## Sc2MgIr2 (space group C2/c, monoclinic)
ML-r2SCAN results
cohesive energy Ec including the spin-orbit interaction: 5.31 eV per atom